Approximate values from a learned model for materials that may not exist:

Q: What does ML-r²SCAN+rVV10 give for TlBr3 (space group No. 148)?
A: The mh (∥ ab) is 3.4 m_e.

Task: estimate the ML-DFT-r2SCAN result for VAgSeS (space group No. 156).
Answer: mh (∥ ab) 2.29 m_e

Q: What does ML-DFT-r2SCAN give for P2MgO6 (space group No. 136)?
A: The mh (∥ ab) is 1.75 m_e.

Task: estimate the ML-DFT-r2SCAN result for Cs2NaAlF6 (space group R-3m).
Answer: mh (∥ ab) 15.9 m_e

Task: estimate the ML-r²SCAN+U result for KRb4Ni2AgF12 (space group R-3).
Answer: mh (∥ ab) 19.9 m_e

Q: What does ML-DFT-r2SCAN give for PbNiCrO6 (space group No. 163)?
A: The mh (∥ ab) is 5.4 m_e.

Task: estimate the ML-DFT-r2SCAN result for TlNpO2(SeO3) (space group No. 194).
Answer: mh (∥ ab) 26.9 m_e

Task: estimate the ML-DFT-r2SCAN result for CdZnSe2 (space group No. 156).
Answer: mh (∥ ab) 0.72 m_e

Q: What does ML-r²SCAN+rVV10 give for Sr2GaGeSeS2 (space group No. 154)?
A: The mh (∥ ab) is 1.39 m_e.

Task: estimate the ML-DFT-r2SCAN result for RbKZnF4 (space group No. 107).
Answer: mh (∥ ab) 1.66 m_e

Task: estimate the ML-r²SCAN+rVV10 result for Ca3MnI8 (space group No. 148).
Answer: mh (∥ ab) 2.68 m_e

Q: What does ML-r²SCAN+U give for Mn3FeSb2(PS4)6 (space group R3)?
A: The mh (∥ ab) is 4.2 m_e.